It is well established that the ML-estimated ionization energy of Mg0.5Sn1.5O2 is 4.18 eV.